Values estimated by a neural network for materials that may not exist (not calculations):

## Fm-3m LaN(100) on F-43m BeSe(100)
ML-r²SCAN+rVV10 with HSE06 band edges results
valence band offset (LaN relative to BeSe): 0.11 eV

## In0.6875Ga0.3125As0.5P0.5/Al0.5Ga0.5As0.5Sb0.5 on GaSb(001)
ML-HSE06 with spin–orbit coupling results
remark: this method failed a lab check
valence band offset (In0.6875Ga0.3125As0.5P0.5 relative to Al0.5Ga0.5As0.5Sb0.5): -0.21 eV

## leiteite (zinc metaarsenite), Li(Zn)
ML-HSE06 results
remark: further charges may be stable
acceptor ionization energy (0/−1): 0.69 eV

## melt-quenched amorphous Ta–Si–Y–O (15.1 at.% Ta, 12 at.% Si, 4.4 at.% Y and 68.5 at.% O)
ML-HSE06 results
remark: a learned potential made the glass
estimated bandgap energy with band tails included: 4.98 eV

## titanium [No. 229], dilute Al impurity
ML-r2SCAN results
solution energy referenced to the solute's elemental chemical potential: -1.02 eV

## melt-quenched amorphous GeSiTeSe (atomic ratio Ge:Si:Te:Se = 21:10:29:40)
an ML model of a learned potential results
specific mass: 4.31 g/cm³

## Sc2O2(SO3) [No. 14], S/Sc site exchange, charge: 0
ML-r2SCAN results
ΔE for site exchange of a nearby atom pair: 4.24 eV

## gadolinium niobium oxide Gd3NbO7 [No. 55], temperature: 300
ML-r2SCAN results
direction-averaged phonon thermal conductivity of the isotopically pure crystal at 300 K from the Boltzmann transport equation with r2SCAN: 2.22 W m⁻¹ K⁻¹